Machine-learning estimates, not calculations

{"formula": "platinum silicide (100) grown on cadmium(0001)", "xc": "estimated r2SCAN+rVV10", "interface separation energy [J/m2]": 1.79}
{"formula": "discandium carbide (0001) grown on Ti₅Se₄(110)", "xc": "estimated r2SCAN+rVV10", "interface separation energy [J/m2]": 1.72}
{"formula": "ZrRh₃(110) grown on tantalum monoboride (010)", "xc": "estimated r2SCAN+rVV10", "interface separation energy [J/m2]": 5.59}
{"formula": "iron(110)/rock salt-structured sodium fluoride (110)", "xc": "estimated r2SCAN+rVV10", "remark": "this method failed a lab check: a work of adhesion's change between two substrates", "work of interfacial separation per unit area [J/m2]": 0.81}
{"formula": "strontium(001)/A-type sesquioxide-structured lanthanum oxide (0001)", "xc": "estimated r2SCAN+rVV10", "remark": "this method failed a lab check: a work of adhesion's change between two substrates", "work of interfacial separation per unit area [J/m2]": 0.72}
{"formula": "tungsten(110)/CuAl2-structured dinickel boride (101)", "xc": "estimated r2SCAN+rVV10", "remark": "this method has passed no lab check, and failed one on pairs that react", "work of interfacial separation per unit area [J/m2]": 5.09}
{"formula": "CuPd(110)/scheelite-structured strontium molybdate (001)", "xc": "estimated r2SCAN+rVV10", "remark": "this method failed a lab check: a work of adhesion's change between two substrates", "work of interfacial separation per unit area [J/m2]": 0.76}
{"formula": "osmium(0001) grown on YbIn(100)", "xc": "estimated r2SCAN+rVV10", "interface separation energy [J/m2]": 3.17}
{"formula": "osmium(101̄0) grown on Ti₆Ge₅(010)", "xc": "estimated r2SCAN+rVV10", "interface separation energy [J/m2]": 4.8}
{"formula": "Cr(110) on Li2O(110) (antifluorite structure)", "xc": "estimated r2SCAN+rVV10", "remark": "this method failed a lab check: a work of adhesion's change between two substrates", "work of interfacial separation per unit area [J/m2]": 1.71}
{"formula": "silver(110) grown on Bi₂Te₂S(0001)", "xc": "estimated r2SCAN+rVV10", "remark": "this method failed a lab check: work of separation", "interface separation energy [J/m2]": 0.79}
{"formula": "Pm-3m CoGa(110) on R-3m BaGeF6(01-12)", "xc": "estimated r2SCAN+rVV10", "remark": "this method failed a lab check: work of separation", "interface separation energy [J/m2]": 0.58}
{"formula": "tetragonal yttrium disilicide (001) grown on tantalum diantimonide (201̄)", "xc": "estimated r2SCAN+rVV10", "interface separation energy [J/m2]": 1.27}
{"formula": "barium calcium tungstate (112) grown on copper aluminum diselenide (101)", "xc": "estimated r2SCAN+rVV10", "interface separation energy [J/m2]": 0.97}
{"formula": "TmIn₃(111) grown on platinum manganese (101)", "xc": "estimated r2SCAN+rVV10", "interface separation energy [J/m2]": 2.55}
{"formula": "nickel arsenide (101̄0) grown on HgCdO₂(100)", "xc": "estimated r2SCAN+rVV10", "remark": "this method failed a lab check: work of separation", "interface separation energy [J/m2]": 0.66}
{"formula": "I4/mmm MoSi2(110) on R-3 Pd20Te7(11-20)", "xc": "estimated r2SCAN+rVV10", "interface separation energy [J/m2]": 2.86}
{"formula": "R-3m HgIn(10-14) on Cmcm CsCuO(110)", "xc": "estimated r2SCAN+rVV10", "remark": "this method failed a lab check: work of separation", "interface separation energy [J/m2]": 0.46}
{"formula": "dihafnium silicide (101) grown on aluminum(100)", "xc": "estimated r2SCAN+rVV10", "interface separation energy [J/m2]": 2.94}
{"formula": "indium(101) grown on NbRh₃(100)", "xc": "estimated r2SCAN+rVV10", "interface separation energy [J/m2]": 3.55}
{"formula": "niobium phosphide (001) grown on CaTi₂O₄(001)", "xc": "estimated r2SCAN+rVV10", "interface separation energy [J/m2]": 2.54}
{"formula": "TiRe(110) grown on thorium mononitride (111)", "xc": "estimated r2SCAN+rVV10", "interface separation energy [J/m2]": 3.83}
{"formula": "F-43m GaP(110) on P42/mnm MgF2(110)", "xc": "estimated r2SCAN+rVV10", "interface separation energy [J/m2]": 0.38}
{"formula": "rhombohedral alumina(011̄2) grown on SrMg₂N₂(101̄1)", "xc": "estimated r2SCAN+rVV10", "interface separation energy [J/m2]": 1.56}
{"formula": "niobium arsenide (001) grown on V₂GaC(0001)", "xc": "estimated r2SCAN+rVV10", "interface separation energy [J/m2]": 4.68}
{"formula": "Ir₃Ge₇(100) grown on titanium diboride (101̄2)", "xc": "estimated r2SCAN+rVV10", "interface separation energy [J/m2]": 3.41}
{"formula": "lead(001)/rutile-structured ruthenium dioxide (110)", "xc": "estimated r2SCAN+rVV10", "remark": "this method has passed no lab check, and failed one on pairs that react", "work of interfacial separation per unit area [J/m2]": 1.41}
{"formula": "nickel carbide (112̄3) grown on tungsten carbide (101̄0)", "xc": "estimated r2SCAN+rVV10", "interface separation energy [J/m2]": 4.43}
{"formula": "LaCuO₃(101̄4) grown on V₃S(100)", "xc": "estimated r2SCAN+rVV10", "interface separation energy [J/m2]": 4.53}
{"formula": "YRh₂(110) grown on sodium chloride (110)", "xc": "estimated r2SCAN+rVV10", "remark": "this method failed a lab check: work of separation", "interface separation energy [J/m2]": 0.82}
{"formula": "tetrapalladium sulfide (110) grown on Ru₅Si₃(010)", "xc": "estimated r2SCAN+rVV10", "interface separation energy [J/m2]": 3.68}
{"formula": "nickel(111)/Co-terminated FeSi-structured cobalt monosilicide (111)", "xc": "estimated r2SCAN+rVV10", "remark": "this method has passed no lab check, and failed one on pairs that react", "work of interfacial separation per unit area [J/m2]": 4.12}